At the ML model of a dielectric-dependent hybrid + spin-orbit coupling level, KTaO3/SrZrO3 on BaSn0.5Ti0.5O3(001) (remark: this method failed a lab check) shows a barrier height for holes going from the first layer to the second layer of 0.40 eV.
At the ML model of a dielectric-dependent hybrid + spin-orbit coupling level, the Sr₀.₅Pb₀.₅TiO₃/NaTa₀.₅Sb₀.₅O₃ interface (substrate: BaHf₀.₂₅Ti₀.₇₅O₃(001)) (remark: this method failed a lab check) shows a barrier height for holes going from the first layer to the second layer of 1.36 eV.
According to an ML model of a dielectric-dependent hybrid + spin-orbit coupling, the YScO₃/SrGeO₃ interface (substrate: Na₀.₅Ag₀.₅SbO₃(001)) (remark: this method failed a lab check) has a barrier height for holes going from the first layer to the second layer of 0.04 eV.
According to an ML model of a dielectric-dependent hybrid + spin-orbit coupling, the CaSnO₃/Ba₀.₅Ca₀.₅SnO₃ interface (substrate: YScO₃(001)) (remark: this method failed a lab check) has a barrier height for holes going from the first layer to the second layer of -0.04 eV.
At the ML model of a dielectric-dependent hybrid + spin-orbit coupling level, the β-AlIn₀.₂₅Ga₀.₇₅O₃/β-Al₀.₂₅In₀.₂₅Ga₁.₅O₃ interface (substrate: β-Al₀.₅In₀.₂₅Ga₁.₂₅O₃(001)) (remark: this method failed a lab check) shows a barrier height for holes going from the first layer to the second layer of -0.14 eV.
At the ML model of a dielectric-dependent hybrid + spin-orbit coupling level, the KNbO₃/K₀.₅Na₀.₅SbO₃ interface (substrate: KNbO₃(001)) (remark: this method failed a lab check) shows a barrier height for holes going from the first layer to the second layer of 0.44 eV.
According to an ML model of a dielectric-dependent hybrid + spin-orbit coupling, the β-Al₀.₇₅In₀.₂₅GaO₃/β-Al₀.₅In₀.₂₅Ga₁.₂₅O₃ interface (substrate: β-Al₀.₇₅Ga₁.₂₅O₃(−201)) (remark: this method failed a lab check) has a barrier height for holes going from the first layer to the second layer of -0.10 eV.
At the ML model of a dielectric-dependent hybrid + spin-orbit coupling level, the KNbO₃/YLuO₃ interface (substrate: YLuO₃(001)) (remark: this method failed a lab check) shows a barrier height for holes going from the first layer to the second layer of -0.09 eV.